ML-r2SCAN+rVV10 gives Sr2GeW3O13 (space group Pnma) a mean κ_lat at room temperature with no phonon–isotope scattering (r2SCAN phonon BTE) of 1.83 W m-1 K-1.
ML-DFT-r2SCAN predicts that Sr2PbSe4 (space group I-42d, #122) (at 300 K) has a lattice thermal conductivity without isotope scattering of 0.56 W m-1 K-1.
ML-r2SCAN+U predicts that ZnMn11O16 (space group C222, #21) (at 300 K) has a lattice thermal conductivity without isotope scattering of 10.8 W m-1 K-1.
ML-r2SCAN+rVV10 gives AcZnAsS (space group R-3m, #166) (at 300 K) a lattice thermal conductivity without isotope scattering of 3.4 W m-1 K-1.
ML-DFT-r2SCAN predicts that MgScCrS4 (space group Imma, #74) (at 300 K) has a lattice thermal conductivity without isotope scattering of 13.3 W m-1 K-1.
ML-r2SCAN+U gives NiZnTa4O12 (space group Cmmm, #65) (at 300 K) a lattice thermal conductivity without isotope scattering of 5.2 W m-1 K-1.
ML-DFT-r2SCAN gives MnSeO4·H2O (space group C2/c) (at 300 K) a lattice thermal conductivity without isotope scattering of 1.78 W m-1 K-1.
ML-DFT-r2SCAN gives SmTlMoPd2O4F6 (space group P21/c, #14) (at 300 K) a lattice thermal conductivity without isotope scattering of 0.92 W m-1 K-1.